Estimates, from a fitted model

Each compound, then its ML-estimated average atomic volume [Å^3]
ordered Rb0.6K0.4BiS2 [Pnnm] = 28.5
Zn4Yb8Sr5O21 [I4/m] = 13.08
Cd2Sr2Sb3 = 30.9
HgAlCsF6 = 15.79
Al2F6OSn = 12.77
Ni2KO2 = 14.24
NH9MgC2O4Cl2 = 10.73
GaTa2NO5 = 11.10